Values estimated by a neural network for possibly hypothetical materials (not calculations).

ML-DFT-r2SCAN run on monoclinic Co2NiCaO6 (space group C2/m) finished: estimated VBM–CBM gap = 0.91 eV
ML-DFT-r2SCAN run on amorphous Si32In6As7Se55 (remark: a learned potential made the glass) finished: static dielectric constant ε0 = 8.2
ML-DFT-r2SCAN run on tetragonal Cd (cadmium) (space group I4_1/amd), dilute Ir solute finished: solution energy relative to the elemental solute = 0.92 eV
ML-r2SCAN+rVV10 with HSE06 band edges run on Pm-3m CoGa(110) on Fm-3m BaO(100) (remark: this method failed a lab check) finished: Schottky barrier Φn = 1.92 eV